Estimates, from a fitted model

# ML-estimated band gap [eV]; ML-estimated bulk modulus B [GPa]; ML-estimated mean atomic volume [Å³]
MoSe$_{1.41}$Te$_{0.59}$ is 1.36 48.3 21.5
Co$_{2.9}$In$_{0.1}$O$_{4}$ is 1.46 213 9.40
BiSe$_{0.9}$S$_{0.1}$F is 1.28 42.5 21.6
Si$_{2}$H$_{6}$Se$_{0.9}$S$_{0.1}$ is 4.66 7.8 14.81
NaCe(TeO3)2 (space group Pnma) is 2.92 46.2 15.80
BiSCl$_{0.82}$I$_{0.18}$ is 1.78 29.4 26.2
Li$_{1.95}$ZnGeSe$_{0.05}$ is 1.18 50.0 14.97
CCeCrO$_{5}$Tl is 2.22 80 14.05
Ba$_{0.6}$Sr$_{0.4}$V$_{2}$SeO$_{8}$ is 2.48 51 14.37
CuGeRbS$_{3}$ is 2.17 30.0 24.3
GeInNaS$_{4}$ is 2.98 24.2 25.0
As$_{2}$EuFeO$_{8}$ is 2.62 84 13.16
Mn$_{0.32}$Pd$_{0.68}$O$_{1.88}$ is 0.83 137 10.64
In$_{2}$NiSe$_{4}$ is 0.97 36.0 24.7
AsSb$_{3}$Sn$_{2}$Zn$_{2}$ is 0.35 55 29.2
rhombohedral Cl$_{6}$Rb$_{4}$Sn (space group R$\bar{3}$c, No. 167) is 4.15 13.2 33.3
CsEuF$_{2.56}$Cl$_{0.44}$ is 2.78 32.6 23.8
SmP0.8As0.2S4 is 2.84 43.4 23.5
Sr$_{1.91}$Ca$_{0.09}$NiWO$_{6}$ is 3.16 153 12.23
monoclinic Dy$_{4}$Se$_{4}$Te$_{3}$ (space group C2/m, No. 12) is 0.99 50 28.7
Rb2Ca6PtW2N10 is 2.03 82 16.55
P$_{2}$Sb$_{2}$Sr$_{4}$Ti is 0.86 40.1 30.5
As$_{2}$O$_{11}$Si$_{2}$Zn$_{2}$ is 5.24 91 12.00
Rb2Hg3Se4 is 1.95 23.2 30.2
IrTe14 is 0.30 30.5 31.6
Br$_{5.94}$H$_{0.06}$Pb$_{4}$Se is 2.60 22.8 30.5
Ba$_{2}$HgS$_{3}$ is 2.43 43.6 28.6
Cs2Na2HfS4 is 3.58 19.1 31.0
Cd$_{4}$CsIn$_{5}$S$_{12}$ is 2.40 45.4 24.5
B$_{3}$O$_{10}$SmSr$_{4}$ is 5.80 83 13.83
CsBe2B3Se0.28O6.72 is 6.56 57 12.60
Ce$_{4}$InS$_{9}$Sb is 1.91 57 24.5